Q: What does ML-DFT-r2SCAN give for Pb₂Ti₂Y₃Rb₃O₁₂ [I4/mmm, No. 139] (at 300 kelvin)?
A: The lattice thermal conductivity κ_l in the absence of isotopic disorder is 2.69 W/(m·K).

Task: estimate the ML-r²SCAN+rVV10 with HSE06 band edges result for P on Si's site in Ag2MgSiTe4 [I-42m] (in the growth that favours it most) (remark: further charges may be stable).
Answer: E_form (E_F at midgap) 1.57 eV

Task: estimate the ML-r²SCAN+rVV10 with HSE06 band edges result for orthorhombic Ba₂ZnAs₂ (010) covered by tetragonal Nb₅Si₃ (110) (remark: this method failed a lab check).
Answer: barrier height Φ_Bn 0.10 eV

Task: estimate the ML-r²SCAN+rVV10 result for GaSbO3 [R-3].
Answer: electron effective mass m* 1.07 m₀

Task: estimate the ML-DFT-r2SCAN result for Mg₂BN₂H [Pnma, No. 62].
Answer: effective hole mass 1.74 m₀

Q: What does ML-DFT-r2SCAN give for TiAl₂O₅ [P1̄, No. 2]?
A: The effective hole mass is 2.68 m₀.

Task: estimate the ML-r²SCAN+rVV10 result for the cubic ZnSe₂ (110)/hexagonal V₂AlC (0001) interface (remark: this method failed a lab check).
Answer: work of interfacial separation 3.74 J/m^2

Q: What does ML-r²SCAN+rVV10 give for TlNaS₂ [Ibam, No. 72]?
A: The isotope-pure κ_ph at room temperature, averaged over directions (BTE, r2SCAN) is 0.99 W/(m·K).